Surrogate-model predictions.

With ML-r2SCAN with HSE06 band edges, we obtain for a N-site vacancy in ordered Ga0.75Al0.25N (Cm) (remark: further charges may be stable) a (-/0) acceptor level above the valence band of 3.48 eV.
With ML-r2SCAN with HSE06 band edges, we obtain for Te-site O in W2As3TeSe3 (P312) (remark: further charges may be stable) a (-/0) acceptor level above the valence band of 0.98 eV.
Calculations on O-site N in BaNi3C4O12 (R32) with ML-r2SCAN with HSE06 band edges (remark: further charges may be stable) yield a (-/0) acceptor level above the valence band of 2.42 eV.
With ML-HSE06, we obtain for Se on B's site in SrB2Se4 (P21/c) (remark: further charges may be stable) a (-/0) acceptor level above the valence band of 1.07 eV.
With ML-r2SCAN with HSE06 band edges, we obtain for B-site Si in tetragonal NaBH4 (P42/nmc) (remark: further charges may be stable) a (-/0) acceptor level above the valence band of 5.45 eV.
With ML-HSE06, we obtain for Y-site Si in CuYSe2 (C2/m) (remark: further charges may be stable) a (-/0) acceptor level above the valence band of 1.16 eV.
Calculations on a N-site vacancy in Mg3SrSiN4 (I41/a) with ML-HSE06 (remark: further charges may be stable) yield a (-/0) acceptor level above the valence band of 3.61 eV.
With ML-HSE06, we obtain for N on S's site in Sm3GaS6 (Cmc21) (remark: further charges may be stable; 4f levels left out) a (-/0) acceptor level above the valence band of 0.62 eV.
Calculations on Ni on Ag's site in Cs2AgSb (Cmcm) with ML-r2SCAN+rVV10 with HSE06 band edges (remark: further charges may be stable) yield a (-/0) acceptor level above the valence band of 1.50 eV.
With ML-HSE06, we obtain for Se-site N in Zn2HgSe3 (Cc) (remark: further charges may be stable) a (-/0) acceptor level above the valence band of 0.02 eV.
Calculations on S vacancy in In6Sn8S19 (P1) with ML-r2SCAN with HSE06 band edges (remark: further charges may be stable) yield a (-/0) acceptor level above the valence band of 0.89 eV.
With ML-DD-RSH-CAM, we obtain for Be-site Li in BeSiN2 (Pna21) (remark: further charges may be stable) a (-/0) acceptor level above the valence band of 1.47 eV.
With ML-HSE06, we obtain for Se-site Br in epsilon-GaSe (remark: further charges may be stable) a (-/0) acceptor level above the valence band of 1.37 eV.
Calculations on Al-site Mg in Al4Ba3O9 (P-1) with ML-HSE06 (remark: further charges may be stable) yield a (-/0) acceptor level above the valence band of 0.94 eV.
With ML-r2SCAN with HSE06 band edges, we obtain for Mg-site Cr in Al2MgS4 (Pnma) (remark: further charges may be stable) a (-/0) acceptor level above the valence band of 3.32 eV.
Calculations on V on Mg's site in Mg2PN3 (Cmc21) with ML-r2SCAN with HSE06 band edges (remark: further charges may be stable) yield a (-/0) acceptor level above the valence band of 4.22 eV.
With ML-HSE06, we obtain for Ti-site Al in TiGe3O8 (Immm) (remark: further charges may be stable) a (-/0) acceptor level above the valence band of 0.38 eV.
Calculations on Te-site N in GaCuTeSe (Cc) with ML-r2SCAN+rVV10 with HSE06 band edges (remark: further charges may be stable) yield a (-/0) acceptor level above the valence band of 0.02 eV.
Calculations on P-site C in FeP4 (P21/c) with ML-r2SCAN with HSE06 band edges (remark: further charges may be stable) yield a (-/0) acceptor level above the valence band of 0.80 eV.
With ML-HSE06, we obtain for an O-site vacancy in Np2Na8O9 (P-1) (remark: further charges may be stable) a (-/0) acceptor level above the valence band of 2.99 eV.
With ML-HSE06, we obtain for Ca-site Y in SnCa6O8 (Fm-3m) (remark: further charges may be stable) a (-/0) acceptor level above the valence band of 4.68 eV.
With ML-DD-RSH-CAM, we obtain for a Te-site vacancy in ordered MnTe0.5S0.5 (P3m1) (remark: further charges may be stable) a (-/0) acceptor level above the valence band of 1.88 eV.
Calculations on Dy on Ag's site in BaSrAg2Te2F2 (P4mm) with ML-HSE06 (remark: further charges may be stable; 4f levels left out) yield a (-/0) acceptor level above the valence band of 2.26 eV.
With ML-r2SCAN with HSE06 band edges, we obtain for interstitial F in InF3 (R-3c) (remark: further charges may be stable) a (-/0) acceptor level above the valence band of 2.61 eV.